Surrogate-model predictions

cubic K2PtCl6(110) on top of cubic SiC2N4(110) was studied in surrogate r2SCAN+rVV10, where its ideal work of separation equals 0.7 J m-2. Sc(0001) bonded to Zr-terminated orthorhombic perovskite-structured CaZrO3(010) was studied in surrogate r2SCAN+rVV10 (remark: this method failed a lab check: a work of adhesion's change between two substrates), where its ideal work of separation equals 2 J m-2. rhombohedral Ti5Al2C3(0001) on top of orthorhombic KCuO2(010) was studied in surrogate r2SCAN+rVV10 (remark: this method failed a lab check: work of separation), where its ideal work of separation equals 0.4 J m-2. Within surrogate r2SCAN+rVV10, tetragonal Nb3Si2(110) on top of hexagonal VP(10-10) is found to have an ideal work of separation of 3.9 J m-2. tetragonal YB4(100) on top of cubic Fe(100) was studied in surrogate r2SCAN+rVV10, where its ideal work of separation equals 2.3 J m-2. Within surrogate r2SCAN+rVV10, cubic ZrN(100) on top of hexagonal NbN(10-10) is found to have an ideal work of separation of 2.3 J m-2. orthorhombic PtSi(101) on top of orthorhombic TiSi(110) was studied in surrogate r2SCAN+rVV10, where its ideal work of separation equals 2.7 J m-2. face-centered cubic Ni(100) on top of hexagonal CaAgP(10-10) was studied in surrogate r2SCAN+rVV10 (remark: this method failed a lab check: work of separation), where its ideal work of separation equals 3 J m-2. Within surrogate r2SCAN+rVV10, Fm-3m Pb(111) on Pnma ZrPtGe(101) is found to have an ideal work of separation of 1.8 J m-2. Pm-3m SmRh(100) on F-43m ZnTe(100) was studied in surrogate r2SCAN+rVV10 (remark: this method failed a lab check: work of separation), where its ideal work of separation equals 2 J m-2. pyrochlore Bi2Ir2O7(111) on top of rhombohedral BaSiF6(11-20) was studied in surrogate r2SCAN+rVV10 (remark: this method failed a lab check: work of separation), where its ideal work of separation equals 0.6 J m-2. Within surrogate r2SCAN+rVV10, I4/mcm Hf2Si(001) on Im-3m Na(100) is found to have an ideal work of separation of 1.2 J m-2.